Crystal, Space group, Functional, Result
BaCa2Ge9Se12, Pm, ML-r²SCAN+rVV10 shifted to the HSE06 gap, optical birefringence at 589 nm 0.88
Ba4LaHf2Si2Au2, P4mm, ML-DFT-r2SCAN, interband imaginary permittivity ε″ at 1.25 eV 19.4
Gd6Ti6Sb5Pb2O7, P21/m, ML-DFT-r2SCAN, energy advantage of parallel spin alignment over the best alternative arrangement -7 meV per magnetic atom
AcSAt, R-3m, ML-r²SCAN shifted to the HSE06 gap with spin–orbit coupling, predicted offset of the absorption onset above the band gap 0.358 eV
"hexagonal La(0001)/HoTl(110) junction, coincidence cell 2", -, ML-r²SCAN+rVV10, work function difference (La minus HoTl) -0.42 eV
ordered Ba0.4Sr0.6SiNi2, C2/m, ML-DFT-r2SCAN, reflectance at a wavelength of 650 nm 52.5 %
BaPt4Zn6, P-6m2, ML-DFT-r2SCAN, stiffness matrix element C44 33.8 GPa
Cs2SrH4, I4/mmm, ML-DFT-r2SCAN, stiffness matrix element C44 7.8 GPa
Ba2Mg6Al3, P-62m, ML-DFT-r2SCAN, reflectance at a wavelength of 450 nm 57.7 %
Sr2NiCu3, Fmmm, ML-DFT-r2SCAN, magnitude of the spin polarisation P at the Fermi energy 2.7 %
ZnInAlS4, I-4, ML-r²SCAN+rVV10, zero-point energy 43.8 meV/atom
Be2PdF8, P1, ML-DFT-r2SCAN, predicted volume deformation potential of the band gap aV -0.34 eV